Estimated by a model fitted to DFT

| Compound | Space group | Case | Theory | Remark | Result |
|---|---|---|---|---|---|
| tetragonal zirconium(IV) oxide | - | C diffusing interstitially, 2- charge state | ML-predicted hybrid DFT (HSE06) | - | migration barrier 1.83 eV |
| AlAs | F-43m | Ga migration by the interstitial mechanism, zinc-blende, charge +1 | ML-hybrid DFT (HSE06) | - | migration barrier 1.18 eV |
| alpha-Al2O3 | R-3c | F on O's site next to interstitial Mn | surrogate hybrid DFT (HSE06) | - | binding energy (positive if they attract) (Fermi level at mid-gap) -0.24 eV |
| 4H-carborundum | - | Al-Pd pair (Al(C)–Pd(Si)) | estimated hybrid DFT (HSE06) | shallow levels aren't counted | transition level below conduction band (-1/-2) 0.55 eV |
| gallium monophosphide | - | O-Cu pair (O(P)–Cuᵢ) | ML-predicted hybrid DFT (HSE06) | shallow levels aren't counted | transition level above valence band (+2/0) 0.75 eV |
| elemental silicon | - | Co-Fe pair (Coᵢ–Feᵢ) | estimated hybrid DFT (HSE06) | shallow levels aren't counted | transition level above valence band (+1/0) 1.02 eV |
| c-diindium trioxide | - | As-S pair (As(In)–S(O)) | ML-hybrid DFT (HSE06) | - | binding energy (positive if they attract) (As_In(+2) + S_O(0) → As_In–S_O(+2)) 0.72 eV |
| zirconium(IV) silicate | I4₁/amd | S-Sr pair (S(O)–Sr(Zr)) | ML-estimated hybrid DFT (HSE06) | shallow levels aren't counted | transition level above valence band (+2/0) 1.69 eV |
| hafnium(IV) oxide | Pca2₁ | Ni-vacancy pair (Ni(Hf)–v(Hf)) | estimated hybrid DFT (HSE06) | - | binding energy (positive if they attract) (between neutral defects) -0.04 eV |
| α-quartz germanium(IV) oxide | - | P diffusing interstitially, 3+ charge state | ML-predicted DFT (r2SCAN) | - | migration barrier 1.61 eV |
| cubic yttrium sesquioxide | - | Be-Si pair (Be(Y)–Si(Y)) | estimated hybrid DFT (HSE06) | shallow levels aren't counted | transition level above valence band (+3/+2) 0.33 eV |
| MgO | Fm-3m | B on Mg's site next to Mg on O's site | ML-predicted hybrid DFT (HSE06) | - | binding energy (positive if they attract) (B_Mg(+1) + Mg_O(+2) → B_Mg–Mg_O(+3)) 2.23 eV |
| wurtzite AlN | P63mc | B on Al's site next to interstitial Fe | ML-predicted hybrid DFT (HSE06) | shallow levels aren't counted | transition level above valence band (0/-1) 5.48 eV |
| rock-salt tantalum(IV) carbide | - | Pd–vacancy pair moving on the C sublattice | ML-estimated DFT (r2SCAN) | - | migration barrier 4.08 eV |
| tetragonal SrTiO3 | I4/mcm | B on Sr's site next to C on O's site | ML-estimated hybrid DFT (HSE06) | shallow levels aren't counted | transition level above valence band (+5/+3) 2.65 eV |
| 2H-WS2 | P63/mmc | Cu on W's site next to Ti on W's site | ML-predicted hybrid DFT (HSE06) | - | binding energy (positive if they attract) (between neutral defects) 0.4 eV |
| indium gallium zinc oxide | P2/m | Mg-Na pair (Mg(Ga)–Na(Ga)), ordered alloy phase | estimated hybrid DFT (HSE06) | shallow levels aren't counted | transition level below conduction band (-2/-3) 1.32 eV |
| beta-gallium sesquioxide | C2/m | S-Y pair (S(O)–Y(Ga)) | estimated hybrid DFT (HSE06) | - | binding energy (positive if they attract) (between neutral defects) -0.36 eV |
| diamond-cubic Ge | Fd-3m | In on Ge's site next to Si on Ge's site | estimated hybrid DFT (HSE06) | - | binding energy (positive if they attract) (In_Ge(-1) + Si_Ge(0) → In_Ge–Si_Ge(-1)) 0 eV |
| gallium monoarsenide | - | P-As pair (P(Ga)–Asᵢ) | ML-predicted hybrid DFT (HSE06) | - | binding energy (positive if they attract) (P_Ga(+1) + As_i(0) → P_Ga–As_i(+1)) 1.8 eV |
| α-quartz silicon(IV) oxide | - | Se-vacancy pair (Se(O)–v(O)) | ML-predicted hybrid DFT (HSE06) | - | binding energy (positive if they attract) (between neutral defects) 0.64 eV |
| sinoite (disilicon dinitride oxide) | - | N-Cl pair (N(O)–Clᵢ) | estimated hybrid DFT (HSE06) | - | binding energy (positive if they attract) (N_O(-1) + Cl_i(-1) → N_O–Cl_i(-2)) -0.29 eV |
| C | Fd-3m | As migration by the vacancy mechanism, diamond-cubic, on C's site, paired with a vacancy of C, charge +1 | ML-DFT (r2SCAN) | - | migration barrier 9.35 eV |
| zinc monoxide | - | C-Ca pair (C(O)–Ca(Zn)) | ML-hybrid DFT (HSE06) | - | binding energy (positive if they attract) (Fermi level at mid-gap) -0.28 eV |
| CdTe | F-43m | I migration by the vacancy mechanism, zinc-blende, on Te's site, paired with a vacancy of Te, charge +1 | ML-DFT (r2SCAN) | - | migration barrier 1.65 eV |
| zinc-blende ZnSe | F-43m | F on Se's site next to a vacancy of Zn | surrogate hybrid DFT (HSE06) | shallow levels aren't counted | transition level above valence band (+1/0) 0.33 eV |
| alpha-SnO | P4/nmm | K on Sn's site next to Si on O's site | ML-hybrid DFT (HSE06) | - | binding energy (positive if they attract) (between neutral defects) 0.89 eV |
| indium monophosphide | - | Al-Fe pair (Al(In)–Fe(In)) | estimated hybrid DFT (HSE06) | - | binding energy (positive if they attract) (Al_In(0) + Fe_In(-1) → Al_In–Fe_In(-1)) -0.04 eV |
| anatase titanium(IV) oxide | I4₁/amd | Fe-Co pair (Fe(Ti)–Coᵢ) | ML-estimated hybrid DFT (HSE06) | shallow levels aren't counted | transition level above valence band (0/-1) 3.3 eV |
| A-lanthanum sesquioxide | - | Ta-Cr pair (Ta(La)–Crᵢ) | ML-estimated hybrid DFT (HSE06) | shallow levels aren't counted | transition level above valence band (+3/+2) 3.27 eV |
| garnet Y₃Al₅O₁₂ | - | C diffusing interstitially, 2- charge state | ML-hybrid DFT (HSE06) | - | migration barrier 1.4 eV |
| zinc-blende SiGe | - | Ga-Pd pair (Ga(Si)–Pd(Si)), ordered alloy phase | ML-hybrid DFT (HSE06) | - | binding energy (positive if they attract) (Ga_Si(-1) + Pd_Si(+1) → Ga_Si–Pd_Si(0)) 0.28 eV |